Surrogate-model predictions

{"compound": "rutile GeO2", "space_group": "P42/mnm", "system": "Ga on Ge's site next to interstitial Mn", "method": "ML-estimated HSE06", "binding energy Eb for Fermi level at the valence band maximum (energy cost of separating the pair) [eV]": 1.74}
{"compound": "monoclinic zirconium dioxide", "system": "complex formed by a Na atom occupying a Zr lattice site and a Si atom occupying a Zr lattice site", "method": "ML-estimated HSE06", "binding energy Eb for Fermi level in the middle of the gap (energy cost of separating the pair) [eV]": 0.92}
{"compound": "periclase (magnesium oxide)", "system": "complex formed by a Li atom occupying a Mg lattice site and a N atom occupying an O lattice site", "method": "surrogate HSE06", "binding energy Eb for neutral pair from neutral constituents (energy cost of separating the pair) [eV]": 1.56}
{"compound": "alpha-quartz silica", "system": "complex formed by a Ga atom occupying an O lattice site and a Sc atom occupying a Si lattice site", "method": "ML-HSE06", "binding energy Eb for (Ga_O-Sc_Si)[−1] from Ga_O[0] + Sc_Si[−1] (energy cost of separating the pair) [eV]": 0.75}
{"compound": "tetragonal ZrSiO4 (zirconium silicate)", "space_group": "No. 141", "system": "complex formed by a Ca atom occupying a Zr lattice site and a H interstitial", "method": "ML-estimated HSE06", "binding energy Eb for (Ca_Zr-H_i)[−1] from Ca_Zr[−2] + H_i[+1] (energy cost of separating the pair) [eV]": 1.18}
{"compound": "diamond cubic silicon", "system": "complex formed by a substitutional Pt atom and a substitutional Sc atom", "method": "ML-predicted HSE06", "binding energy Eb for (Pt_Si-Sc_Si)[0] from Pt_Si[+1] + Sc_Si[−1] (energy cost of separating the pair) [eV]": 1.21}
{"compound": "monoclinic InGaZnO4 (IGZO)", "space_group": "No. 10", "system": "complex formed by a Mn atom occupying an In lattice site and a Ti atom occupying an In lattice site, ordered alloy phase", "method": "estimated HSE06", "binding energy Eb for (Mn_In-Ti_In)[+1] from Mn_In[0] + Ti_In[+1] (energy cost of separating the pair) [eV]": 0.08}
{"compound": "h-boron nitride", "system": "complex formed by an In atom occupying a B lattice site and an O atom occupying a N lattice site", "method": "ML-predicted HSE06", "binding energy Eb for Fermi level at the valence band maximum (energy cost of separating the pair) [eV]": 1.27}
{"compound": "ferroelectric orthorhombic hafnia", "system": "complex formed by a Se atom occupying an O lattice site and a Si atom occupying a Hf lattice site", "method": "estimated HSE06", "binding energy Eb for (Se_O-Si_Hf)[0] from Se_O[0] + Si_Hf[0] (energy cost of separating the pair) [eV]": 1.66}
{"compound": "hexagonal gallium nitride", "system": "complex formed by an Al atom occupying a Ga lattice site and a Mo atom occupying a Ga lattice site", "method": "ML-estimated HSE06", "binding energy Eb for neutral pair from neutral constituents (energy cost of separating the pair) [eV]": 0.02}
{"compound": "cubic boron arsenide", "space_group": "No. 216", "system": "complex formed by a P atom occupying an As lattice site and a Re atom occupying a B lattice site", "method": "estimated HSE06", "binding energy Eb for (P_As-Re_B)[+2] from P_As[0] + Re_B[+2] (energy cost of separating the pair) [eV]": 0.13}
{"compound": "4H-silicon carbide", "system": "complex formed by an In atom occupying a C lattice site and a Fe interstitial", "method": "estimated HSE06", "binding energy Eb for (In_C-Fe_i)[0] from In_C[−1] + Fe_i[+1] (energy cost of separating the pair) [eV]": 1}
{"compound": "cubic indium(III) oxide", "system": "complex formed by a Cl atom occupying an O lattice site and a Te atom occupying an O lattice site", "method": "ML-HSE06", "binding energy Eb for (Cl_O-Te_O)[+5] from Cl_O[+1] + Te_O[+4] (energy cost of separating the pair) [eV]": -0.81}
{"compound": "CuAu-I ordered As2GaIn", "system": "complex formed by a Ca atom occupying an In lattice site and a Sn atom occupying an In lattice site, ordered alloy phase", "method": "ML-estimated HSE06", "binding energy Eb for (Ca_In-Sn_In)[0] from Ca_In[−1] + Sn_In[+1] (energy cost of separating the pair) [eV]": 0.25}
{"compound": "diamond-cubic germanium", "space_group": "No. 227", "system": "complex formed by a substitutional Mg atom and a substitutional Zn atom", "method": "ML-HSE06", "binding energy Eb for (Mg_Ge-Zn_Ge)[−3] from Mg_Ge[−2] + Zn_Ge[−2] + h⁺ (energy cost of separating the pair) [eV]": -0.75}
{"compound": "rutile (titanium dioxide)", "system": "complex formed by a Mn interstitial and a vanadium interstitial", "method": "surrogate HSE06", "binding energy Eb for (Mn_i-vanadium_i)[0] from Mn_i[0] + vanadium_i[0] (energy cost of separating the pair) [eV]": 0.59}
{"compound": "theta-aluminum oxide", "system": "complex formed by a S atom occupying an O lattice site and an Al vacancy", "method": "estimated HSE06", "binding energy Eb for (S_O-V_Al)[−3] from S_O[0] + V_Al[−3] (energy cost of separating the pair) [eV]": 1}
{"compound": "zinc-blende GaSb", "space_group": "F-43m", "system": "Mo on Ga's site next to Y on Ga's site", "method": "ML-predicted HSE06", "binding energy Eb for (Mo_Ga-Y_Ga)[0] from Mo_Ga[0] + Y_Ga[0] (energy cost of separating the pair) [eV]": 0.08}
{"compound": "monoclinic gallium(III) oxide", "system": "complex formed by a Sc atom occupying a Ga lattice site and a Si atom occupying a Ga lattice site", "method": "surrogate HSE06", "binding energy Eb for (Sc_Ga-Si_Ga)[+1] from Sc_Ga[0] + Si_Ga[+1] (energy cost of separating the pair) [eV]": 0.07}
{"compound": "zinc-blende aluminum arsenide", "space_group": "No. 216", "system": "complex formed by a Ba atom occupying an Al lattice site and a Te atom occupying an As lattice site", "method": "ML-predicted HSE06", "binding energy Eb for neutral pair from neutral constituents (energy cost of separating the pair) [eV]": 1.94}
{"compound": "wurtzite aluminum nitride", "space_group": "No. 186", "system": "complex formed by a Mg atom occupying an Al lattice site and a Si atom occupying a N lattice site", "method": "ML-HSE06", "binding energy Eb for neutral pair from neutral constituents (energy cost of separating the pair) [eV]": 2.23}
{"compound": "zinc-blende GeSi", "system": "complex formed by a Pd atom occupying a Ge lattice site and a Sn atom occupying a Ge lattice site, ordered alloy phase", "method": "ML-predicted HSE06", "binding energy Eb for (Pd_Ge-Sn_Ge)[−2] from Pd_Ge[−2] + Sn_Ge[0] (energy cost of separating the pair) [eV]": 0.02}
{"compound": "β-silicon nitride", "system": "complex formed by a Ge atom occupying a Si lattice site and a La atom occupying a Si lattice site", "method": "ML-predicted HSE06", "binding energy Eb for (Ge_Si-La_Si)[0] from Ge_Si[0] + La_Si[0] (energy cost of separating the pair) [eV]": 0.12}
{"compound": "zinc-blende gallium arsenide", "space_group": "No. 216", "system": "complex formed by an Y atom occupying a Ga lattice site and a Li interstitial", "method": "ML-HSE06", "binding energy Eb for Fermi level in the middle of the gap (energy cost of separating the pair) [eV]": 0.1}
{"compound": "hexagonal lanthana", "space_group": "No. 164", "system": "complex formed by a S atom occupying an O lattice site and a native La interstitial", "method": "ML-HSE06", "binding energy Eb for (S_O-La_i)[−2] from S_O[−1] + La_i[−1] (energy cost of separating the pair) [eV]": 0.63}
{"compound": "ZnTe", "space_group": "F-43m", "system": "Ga on Zn's site next to Ga on Zn's site", "method": "surrogate HSE06", "binding energy Eb for Fermi level at the conduction band minimum (energy cost of separating the pair) [eV]": 0.21}
{"compound": "cubic scandia", "space_group": "No. 206", "system": "complex formed by a W atom occupying a Sc lattice site and a Sc vacancy", "method": "estimated HSE06", "binding energy Eb for (W_Sc-V_Sc)[−3] from W_Sc[0] + V_Sc[−3] (energy cost of separating the pair) [eV]": 0.29}
{"compound": "wurtzite ZnO", "space_group": "P63mc", "system": "Sc on Zn's site next to interstitial Na", "method": "estimated HSE06", "binding energy Eb for Fermi level in the middle of the gap (energy cost of separating the pair) [eV]": -0.48}
{"compound": "zinc-blende InP", "space_group": "F-43m", "system": "Fe on In's site next to Ti on In's site", "method": "surrogate HSE06", "binding energy Eb for (Fe_In-Ti_In)[0] from Fe_In[−1] + Ti_In[+1] (energy cost of separating the pair) [eV]": 0.32}
{"compound": "tetragonal HfSiO4 (hafnium silicate)", "space_group": "No. 141", "system": "complex formed by an As atom occupying a Hf lattice site and a Mn atom occupying a Si lattice site", "method": "surrogate HSE06", "binding energy Eb for (As_Hf-Mn_Si)[0] from As_Hf[+1] + Mn_Si[−1] (energy cost of separating the pair) [eV]": 1.28}
{"compound": "rutile tin dioxide", "system": "complex formed by a P atom occupying an O lattice site and an O vacancy", "method": "ML-HSE06", "binding energy Eb for neutral pair from neutral constituents (energy cost of separating the pair) [eV]": 1.6}
{"compound": "rhombohedral LAO", "system": "complex formed by a C atom occupying a La lattice site and a Si atom occupying an Al lattice site", "method": "ML-predicted HSE06", "binding energy Eb for (C_La-Si_Al)[+3] from C_La[+2] + Si_Al[+1] (energy cost of separating the pair) [eV]": 0.15}